Task: estimate the ML-HSE06 result for TaCa₃NaN₄ (#2).
Answer: estimated VBM–CBM gap 3.05 eV

Q: What does ML-r2SCAN give for SrCaNi2As2 (P-3m1)?
A: The estimated VBM–CBM gap is 0.00 eV.

Task: estimate the ML-HSE06 result for S substituting for N (SN) in Mg₂NF (#141) (remark: further charges may be stable).
Answer: transition level ε(+1/0) measured from the VBM 3.61 eV

Task: estimate the ML-r²SCANh result for ordered Mg₀.₁₂₅Zn₀.₈₇₅Te (#216).
Answer: estimated VBM–CBM gap 2.39 eV

Q: What does ML-r²SCAN+U and HSE06 give for CrZnFrF₆ (#74)?
A: The electronic dielectric constant is 2.35.

Task: estimate the ML-DD-RSH-CAM result for a vacancy on the F sublattice (VF) in ScF₃ (#190) (remark: further charges may be stable).
Answer: transition level ε(+1/0) measured from the VBM 8.97 eV

Q: What does ML-r2SCAN give for Pt₃Ni₂Zr₃Na₆O₁₇ (#14)?
A: The estimated VBM–CBM gap is 1.82 eV.

Q: What does ML-r2SCAN give for Cd₂Ca₂Na₁₅AsO₁₅ (#10)?
A: The hole eff. mass is 7.1 m_e.

Task: estimate the ML-r²SCAN+rVV10 and PBEsol result for TbCs₉Te₆ (#87).
Answer: electronic dielectric constant 4.23

Q: What does ML-r²SCAN with HSE06 band edges give for the Sc₃Si₅–GaN(0001) interface (remark: this method failed a lab check)?
A: The E_c − E_F at the interface is 0.73 eV.

Q: What does ML-r²SCAN+rVV10 with HSE06 band edges give for Fm3̄m Co₂MnSi(110) on top of Fd3̄m C(100) (remark: this method failed a lab check)?
A: The E_c − E_F at the interface is 4.28 eV.

Q: What does an ML model of a dielectric-dependent hybrid + spin-orbit coupling give for the interface of K₀.₅Ag₀.₅NbO₃ with Sr₀.₅Ca₀.₅TiO₃, strained to KTa₀.₅Nb₀.₅O₃ (001) (remark: this method failed a lab check)?
A: The conduction band offset E_c(Sr₀.₅Ca₀.₅TiO₃) − E_c(K₀.₅Ag₀.₅NbO₃) is 0.64 eV.